The ML-estimated Debye temperature of LiFeSb, for what it's worth, is 250 K.
The ML-estimated Debye temperature of LuGa₅Sn, for what it's worth, is 253 K.
The ML-estimated Debye temperature of Y₃NiC, for what it's worth, is 318 K.
The ML-estimated Debye temperature of MgAl9Si2, for what it's worth, is 384 K.
The ML-estimated Debye temperature of Fe₀.₃Rh₁.₇, for what it's worth, is 518 K.
The ML-estimated Debye temperature of CeZnSb, for what it's worth, is 257 K.
The ML-estimated Debye temperature of SeMn₀.₉₃GaSb, for what it's worth, is 153 K.
The ML-estimated Debye temperature of Ga₃IrBr, for what it's worth, is 166 K.
The ML-estimated Debye temperature of Nb3Zn, for what it's worth, is 301 K.
The ML-estimated Debye temperature of Co₃AsP₂, for what it's worth, is 443 K.